Formula; Space group; Method; Estimated band gap [eV]
Cs2SiTeS2; C2/m; ML-r2SCAN+rVV10; 2.46